Q: What does ML-DFT (r2SCAN) give for MgPt on amorphous HfSiO4 (remark: a learned potential made the glass; this method failed a lab check)?
A: The gate electrode EWF is 4.0 eV.

Q: What does ML-DFT (r2SCAN) give for a-HfO2 with a RuRh metal gate (remark: a learned potential made the glass; this method failed a lab check)?
A: The gate electrode EWF is 4.5 eV.

Q: What does ML-DFT (r2SCAN) give for a-HfSiO4 with an Y3Si metal gate (remark: a learned potential made the glass; this method failed a lab check)?
A: The gate electrode EWF is 3.7 eV.

Q: What does ML-DFT (r2SCAN) give for a-ZrO2 with a Pd3Ti metal gate, with 2 interfacial O atoms per nm² (remark: a learned potential made the glass; this method failed a lab check)?
A: The gate electrode EWF is 4.3 eV.

Q: What does ML-DFT (r2SCAN) give for a-Al2O3 with a crystalline TaZrC2 metal gate, with 2 interfacial O atoms per nm² (remark: a learned potential made the glass; this method failed a lab check)?
A: The gate electrode EWF is 5.3 eV.

Q: What does ML-DFT (r2SCAN) give for a-ZrO2 with a crystalline W3ZrV4 metal gate, with 2 interfacial O atoms per nm² (remark: a learned potential made the glass; this method failed a lab check)?
A: The gate electrode EWF is 3.8 eV.

Task: estimate the ML-DFT (r2SCAN) result for a-HfO2 with a crystalline HfVN2 metal gate, with 7 interfacial O atoms per nm² (remark: a learned potential made the glass; this method failed a lab check).
Answer: gate electrode EWF 4.8 eV

Task: estimate the ML-DFT (r2SCAN) result for a-HfSiO4 with a crystalline AlV metal gate, with 2 interfacial O atoms per nm² (remark: a learned potential made the glass; this method failed a lab check).
Answer: gate electrode EWF 4.2 eV

Q: What does ML-DFT (r2SCAN) give for crystalline HfN on amorphous HfO2 (remark: a learned potential made the glass; this method failed a lab check)?
A: The gate electrode EWF is 3.5 eV.

Q: What does ML-DFT (r2SCAN) give for PtSi3 on amorphous SiO2 (remark: a learned potential made the glass; this method failed a lab check)?
A: The gate electrode EWF is 4.2 eV.

Task: estimate the ML-DFT (r2SCAN) result for WSn on amorphous HfO2 (remark: a learned potential made the glass; this method failed a lab check).
Answer: gate electrode EWF 4.3 eV

Task: estimate the ML-DFT (r2SCAN) result for crystalline Ti3Nb on amorphous Al2O3 with 7 O/nm² between them (remark: a learned potential made the glass; this method failed a lab check).
Answer: gate electrode EWF 3.8 eV

Q: What does ML-DFT (r2SCAN) give for a-HfO2 with a crystalline Hf3Ta metal gate (remark: a learned potential made the glass; this method failed a lab check)?
A: The gate electrode EWF is 3.6 eV.

Q: What does ML-DFT (r2SCAN) give for a-ZrO2 with a crystalline Ta3Y metal gate, with 4.5 interfacial O atoms per nm² (remark: a learned potential made the glass; this method failed a lab check)?
A: The gate electrode EWF is 3.6 eV.

Q: What does ML-DFT (r2SCAN) give for crystalline VW on amorphous HfO2 (remark: a learned potential made the glass; this method failed a lab check)?
A: The gate electrode EWF is 3.9 eV.

Q: What does ML-DFT (r2SCAN) give for a-SiO2 with an OsCa metal gate (remark: a learned potential made the glass; this method failed a lab check)?
A: The gate electrode EWF is 3.0 eV.

Task: estimate the ML-DFT (r2SCAN) result for a-Al2O3 with a largely disordered Pd3Pt metal gate, with 4.5 interfacial O atoms per nm² (remark: a learned potential made the glass; this method failed a lab check).
Answer: gate electrode EWF 6.2 eV

Q: What does ML-DFT (r2SCAN) give for a-HfO2 with a Cr3Rh metal gate (remark: a learned potential made the glass; this method failed a lab check)?
A: The gate electrode EWF is 4.1 eV.

Task: estimate the ML-DFT (r2SCAN) result for a-HfO2 with an InPt metal gate (remark: a learned potential made the glass; this method failed a lab check).
Answer: gate electrode EWF 4.2 eV

Task: estimate the ML-DFT (r2SCAN) result for Ni3In on amorphous ZrO2 (remark: a learned potential made the glass; this method failed a lab check).
Answer: gate electrode EWF 4.1 eV

Task: estimate the ML-DFT (r2SCAN) result for a-HfO2 with a ZrAg metal gate (remark: a learned potential made the glass; this method failed a lab check).
Answer: gate electrode EWF 3.6 eV

Task: estimate the ML-DFT (r2SCAN) result for MoNb on amorphous Al2O3 (remark: a learned potential made the glass; this method failed a lab check).
Answer: gate electrode EWF 3.9 eV

Q: What does ML-DFT (r2SCAN) give for a-ZrO2 with a crystalline Re3W metal gate (remark: a learned potential made the glass; this method failed a lab check)?
A: The gate electrode EWF is 4.2 eV.

Q: What does ML-DFT (r2SCAN) give for a-Al2O3 with a largely disordered ZnCr metal gate, with 4.5 interfacial O atoms per nm² (remark: a learned potential made the glass; this method failed a lab check)?
A: The gate electrode EWF is 4.7 eV.

Q: What does ML-DFT (r2SCAN) give for a-HfO2 with a V3Zr metal gate (remark: a learned potential made the glass; this method failed a lab check)?
A: The gate electrode EWF is 3.6 eV.

Q: What does ML-DFT (r2SCAN) give for a-ZrO2 with a PtSi metal gate (remark: a learned potential made the glass; this method failed a lab check)?
A: The gate electrode EWF is 4.2 eV.

Task: estimate the ML-DFT (r2SCAN) result for a-ZrO2 with an IrPt metal gate (remark: a learned potential made the glass; this method failed a lab check).
Answer: gate electrode EWF 5.0 eV

Task: estimate the ML-DFT (r2SCAN) result for crystalline Ti3Ta on amorphous HfO2 (remark: a learned potential made the glass; this method failed a lab check).
Answer: gate electrode EWF 3.7 eV

Task: estimate the ML-DFT (r2SCAN) result for a-HfSiO4 with a crystalline Mo3PtC4 metal gate (remark: a learned potential made the glass; this method failed a lab check).
Answer: gate electrode EWF 4.7 eV

Task: estimate the ML-DFT (r2SCAN) result for a-HfO2 with a crystalline Ir3Hf metal gate, with 2 interfacial O atoms per nm² (remark: a learned potential made the glass; this method failed a lab check).
Answer: gate electrode EWF 4.6 eV

Q: What does ML-DFT (r2SCAN) give for CaIn on amorphous HfO2 (remark: a learned potential made the glass; this method failed a lab check)?
A: The gate electrode EWF is 3.3 eV.

Q: What does ML-DFT (r2SCAN) give for a-ZrO2 with a crystalline MoNi metal gate (remark: a learned potential made the glass; this method failed a lab check)?
A: The gate electrode EWF is 4.1 eV.